{"formula": "MnGe3Te4", "sg": "R3m", "xc": "ML-r²SCAN+rVV10", "conduction-band effective mass [m_0]": 0.4}
{"formula": "PbS(100)/PtGeSe(010)", "xc": "ML-r²SCAN+rVV10 with HSE06 band edges", "E_v(PbS) - E_v(PtGeSe) [eV]": 0.6}
{"formula": "amorphous Hf45Zr43Si12 oxynitride with 30% N", "xc": "ML-r²SCAN with HSE06's shift", "remark": "a learned potential made the glass; this method failed a lab check", "estimated Tauc gap [eV]": 3.6}
{"formula": "TbBiPd4Se3", "sg": "Imma", "case": "diffusion of interstitial selenium, path: the easiest", "xc": "ML-r²SCAN on a learned potential's paths", "activation energy for migration [eV]": 0.5}
{"formula": "sulfur in tungsten at 450 K", "xc": "ML-DFT (r2SCAN)", "free energy of solute segregation to grain boundaries [eV]": -2.9}
{"formula": "YbIn2Te", "sg": "Fm-3m", "xc": "ML-DFT (r2SCAN)", "electron-phonon resistivity at 300 K [micro-ohm cm]": 38}
{"formula": "amorphous Ge13P34Se53 (at.%)", "xc": "ML-r²SCAN with HSE06's shift", "remark": "a learned potential made the glass; this method failed a lab check", "estimated Tauc gap [eV]": 1.6}
{"formula": "amorphous Ge14Se86", "xc": "ML-hybrid DFT (HSE06)", "remark": "a learned potential made the glass", "estimated bandgap energy with band tails omitted [eV]": 2.3}
{"formula": "amorphous (TeO2)0.67(BaO)0.33", "xc": "ML-DFT (r2SCAN)", "remark": "a learned potential made the glass", "zero-frequency dielectric constant": 15}
{"formula": "SrIn2Ga2PbO8", "sg": "P2_12_12_1", "xc": "ML-r²SCANh", "remark": "without LO-TO splitting", "top zone-centre optical mode [cm-1]": 754}
{"formula": "NbSe2 contact to monolayer SnSe2", "xc": "ML-r²SCAN+rVV10 with HSE06 band edges", "remark": "this method failed a lab check", "Schottky barrier height for electrons [eV]": 0.6}
{"formula": "amorphous Zr78Al22 oxide", "xc": "ML-DFT (r2SCAN)", "remark": "a learned potential made the glass", "zero-frequency dielectric constant": 21}
{"formula": "Y2Sc4Hf3O2", "sg": "I4/mmm", "xc": "ML-DFT (r2SCAN)", "ΔH_f [eV per atom]": -1.1}
{"formula": "TaRu on Si(001), with segregated Bi", "xc": "ML-r²SCAN with HSE06 band edges", "remark": "this method failed a lab check", "Schottky barrier height for electrons [eV]": 0.5}
{"formula": "RbGaP2O7", "sg": "P-1", "xc": "ML-DFT (r2SCAN)", "static dielectric constant κ": 7}
{"formula": "LiPbGa5O10", "sg": "P21/c", "case": "(100) surface", "xc": "ML-DFT (r2SCAN)", "VBM depth below vacuum [eV]": 7.0}
{"formula": "P-6m2 InSe(0001) on F-43m GaN(100)", "xc": "ML-r²SCAN+rVV10 with HSE06 band edges", "E_v(InSe) - E_v(GaN) [eV]": 1.2}
{"formula": "amorphous Al47Hf31Ta22 oxide", "xc": "ML-r²SCAN with HSE06's shift", "remark": "a learned potential made the glass; this method failed a lab check", "estimated Tauc gap [eV]": 5.0}
{"formula": "amorphous Al50Zr50 oxynitride with 45% N", "xc": "ML-r²SCAN+rVV10", "remark": "a learned potential made the glass", "density [g cm⁻³]": 4.5}
{"formula": "KNi(SeO4)2", "sg": "P-1", "xc": "ML-hybrid DFT (HSE06)", "high-frequency dielectric constant": 3.4}
{"formula": "amorphous W55Zr45 oxynitride with 8% N", "xc": "ML-r²SCAN+rVV10", "remark": "a learned potential made the glass", "E-modulus [GPa]": 72}
{"formula": "Eu2Mn2P2SeO", "sg": "Pc", "xc": "ML-DFT-PBEsol", "electron-phonon resistivity at 300 K [micro-ohm cm]": 105}
{"formula": "amorphous (In2O3)0.338(CaO)0.621(B2O3)0.041", "xc": "ML-DFT (r2SCAN)", "remark": "a learned potential made the glass", "zero-frequency dielectric constant": 14}
{"formula": "Na2PdO3", "sg": "Cm", "case": "temperature: 300", "xc": "ML-DFT (r2SCAN)", "direction-averaged phonon thermal conductivity of the isotopically pure crystal at 300 K from the Boltzmann transport equation with r2SCAN [W/m·K]": 10}